Machine-learning estimates, not calculations

surrogate r2SCAN+rVV10 predicts that Pm-3m MgAg(110) on Cmc21 Ca3Ti2O7(100) (remark: this method failed a lab check: work of separation) has an interfacial work of separation of 1.08 J m-2.